Surrogate-model predictions

## F-43m GaP(111)A/P-3m1 CaMg2Sb2(0001) junction
ML-r2SCAN+rVV10 results
interface separation energy: 1.08 J/m2

## I41/amd CaCrO4(100)/Fm-3m ZrO2(111) junction
ML-r2SCAN+rVV10 results
interface separation energy: 0.93 J/m2

## P42/mnm RuO2(110)/I4/mcm Ta2Ni(101) junction
ML-r2SCAN+rVV10 results
interface separation energy: 4.72 J/m2

## P6322 Ni3N(10-11)/Pbam PbZrO3(001) junction
ML-r2SCAN+rVV10 results
remark: this method failed a lab check: work of separation
interface separation energy: 2.11 J/m2

## P63/mmc Lu(0001) on P63/mmc K3Bi(10-10)
ML-r2SCAN+rVV10 results
remark: this method failed a lab check: work of separation
interface separation energy: 0.73 J/m2

## P63/mmc Co(10-11)/Cmcm YGe(010) junction
ML-r2SCAN+rVV10 results
interface separation energy: 3.06 J/m2

## Pnma HfSi(210)/Pnma Sr2Sn(100) junction
ML-r2SCAN+rVV10 results
remark: this method failed a lab check: work of separation
interface separation energy: 1.21 J/m2

## Cmcm BaZnOS(010)/F-43m CdS(100) junction
ML-r2SCAN+rVV10 results
interface separation energy: 0.91 J/m2

## P-3m1 TiTe2(0001)/P-3m1 MgAl2C2(10-11) junction
ML-r2SCAN+rVV10 results
remark: this method failed a lab check: work of separation
interface separation energy: 0.71 J/m2

## Cmce Ga(111)/P4/mmm PdHg(110) junction
ML-r2SCAN+rVV10 results
interface separation energy: 1.97 J/m2

## interface between Na(110) and B-terminated TaB2(0001)
ML-r2SCAN+rVV10 results
remark: this method has passed no lab check, and failed one on pairs that react
work of interfacial separation per unit area: 1.82 J/m2

## Pm-3m Cu3Au(110) on Fm-3m Yb(100)
ML-r2SCAN+rVV10 results
interface separation energy: 2.63 J/m2